Machine-learning estimates for possibly hypothetical materials (not first-principles results):

With ML-r2SCAN+U shifted to the HSE06 gap, we obtain for KTl<sub>2</sub>FeF<sub>6</sub> (space group Fm-3m, cubic) a refractive index at 589 nm of 1.72.
Calculations on C<sub>10</sub>H<sub>10</sub>Br<sub>2</sub>CdN<sub>2</sub> (space group Pnnm, orthorhombic) with ML-r2SCAN+rVV10 shifted to the HSE06 gap yield a refractive index at 589 nm of 1.84.
With ML-r2SCAN+U shifted to the HSE06 gap, we obtain for LaCa(SeO<sub>3</sub>)<sub>2</sub>Cl (space group P-1, triclinic) a refractive index at 589 nm of 1.85.
Calculations on TlHg<sub>2</sub>Bi<sub>11</sub>O<sub>6</sub>F<sub>28</sub> (space group P1, triclinic) with ML-r2SCAN+rVV10 shifted to the HSE06 gap yield a refractive index at 589 nm of 1.95.
Calculations on Na<sub>3</sub>NbF<sub>8</sub> (space group C2/c, monoclinic) with ML-r2SCAN shifted to the HSE06 gap yield a refractive index at 589 nm of 1.51.
Calculations on ScSi<sub>4</sub>B<sub>18</sub>Ag (space group C2/m, monoclinic) with ML-r2SCAN shifted to the HSE06 gap yield a refractive index at 589 nm of 3.61.
Calculations on Ba2(O2)S3 (space group C2/m) with ML-r2SCAN+rVV10 shifted to the HSE06 gap yield a refractive index at 589 nm of 2.18.
Calculations on Rb<sub>2</sub>SrS<sub>2</sub> (space group P2<sub>1</sub>/c, monoclinic) with ML-r2SCAN+rVV10 shifted to the HSE06 gap yield a refractive index at 589 nm of 1.90.